Predictions of a model fitted to DFT

Calculations on the (Al_Zn + Zn_Al) defect complex in Ra2Al3Zn3In3O16 (space group #160) (charge: 0) with ML-DFT-r2SCAN yield a formation energy of a close antisite pair of -0.10 eV.

With ML-DFT-r2SCAN, we obtain for the (Ti_Mg + Mg_Ti) defect complex in Mg2CrTi3S8 (space group #166) (charge: 0) a formation energy of a close antisite pair of 0.63 eV.

With ML-DFT-r2SCAN, we obtain for the (Mn_Mo + Mo_Mn) defect complex in MnMo2S4 (space group #227) (charge: 0) a formation energy of a close antisite pair of 1.95 eV.

Calculations on the (Ni_Pr + Pr_Ni) defect complex in PrNiIn (space group #189) (charge: 0) with ML-DFT-r2SCAN yield a formation energy of a close antisite pair of 2.89 eV.

Calculations on the (Bi_Zr + Zr_Bi) defect complex in ZrCo4Bi (space group #216) (charge: 0) with ML-DFT-r2SCAN yield a formation energy of a close antisite pair of 0.88 eV.

With ML-r2SCAN+rVV10, we obtain for Mg and Te on each other's sites in Sr8Mg4Te3Se9 (space group P2) (charge: 0) a formation energy of a close antisite pair of 5.39 eV.

Calculations on the (O_Ti + Ti_O) defect complex in TiO (space group #62) (charge: 0) with ML-DFT-r2SCAN yield a formation energy of a close antisite pair of 7.73 eV.

With ML-DFT-r2SCAN, we obtain for Au and Sn on each other's sites in CaAuSn (space group Pnma) (charge: 0) a formation energy of a close antisite pair of 0.90 eV.

With ML-DFT-r2SCAN, we obtain for the (Ta_C + C_Ta) defect complex in Ta4CuC (space group #12) (charge: 0) a formation energy of a close antisite pair of 5.12 eV.

Calculations on Ga and Ru on each other's sites in Zn2Ru3Ga5 (space group Ibam) (charge: 0) with ML-DFT-r2SCAN yield a formation energy of a close antisite pair of 1.88 eV.

With ML-DFT-r2SCAN, we obtain for Ag and Pd on each other's sites in AgPd2 (space group Pnma) (charge: 0) a formation energy of a close antisite pair of 0.01 eV.

With ML-r2SCAN+rVV10, we obtain for Os and Ge on each other's sites in Os4GeSi7 (space group Cc) (charge: 0) a formation energy of a close antisite pair of 3.34 eV.

With ML-DFT-r2SCAN, we obtain for Ni and Cu on each other's sites in NiCuMn2 (space group P21/m) (charge: 0) a formation energy of a close antisite pair of 0.01 eV.

Calculations on the (Hf_N + N_Hf) defect complex in HgHfN2 (space group #166) (charge: 0) with ML-DFT-r2SCAN yield a formation energy of a close antisite pair of 10.65 eV.

Calculations on Ni and Ir on each other's sites in Ir6Na5Ni2 (space group P-62m) (charge: 0) with ML-DFT-r2SCAN yield a formation energy of a close antisite pair of 0.01 eV.

With ML-DFT-r2SCAN, we obtain for Pt and Sc on each other's sites in Sc3MgPt4 (space group P4/mmm) (charge: 0) a formation energy of a close antisite pair of 2.43 eV.

With ML-DFT-r2SCAN, we obtain for the (Al_Fe + Fe_Al) defect complex in Fe4Al5 (space group #65) (charge: 0) a formation energy of a close antisite pair of 0.58 eV.

With ML-DFT-r2SCAN, we obtain for Ca and Ta on each other's sites in Ca2Ta2O7 (space group P21) (charge: 0) a formation energy of a close antisite pair of 2.73 eV.

Calculations on the (Ca_La + La_Ca) defect complex in La6CaO12 (space group #148) (charge: 0) with ML-DFT-r2SCAN yield a formation energy of a close antisite pair of 0.03 eV.

Calculations on the (Si_Zn + Zn_Si) defect complex in ZnAl2SiN4 (space group #74) (charge: 0) with ML-DFT-r2SCAN yield a formation energy of a close antisite pair of 1.01 eV.

With ML-DFT-r2SCAN, we obtain for W and Ni on each other's sites in WNiBe (space group Imma) (charge: 0) a formation energy of a close antisite pair of 1.83 eV.

With ML-DFT-r2SCAN, we obtain for Sr and In on each other's sites in RaSrIn4O8 (space group P21/c) (charge: 0) a formation energy of a close antisite pair of 1.07 eV.

With ML-DFT-r2SCAN, we obtain for the (Lu_Si + Si_Lu) defect complex in Lu2Si2O7 (space group #111) (charge: 0) a formation energy of a close antisite pair of 4.56 eV.

With ML-DFT-r2SCAN, we obtain for the (Y_Mo + Mo_Y) defect complex in Y6MoO12 (space group #148) (charge: 0) a formation energy of a close antisite pair of 1.38 eV.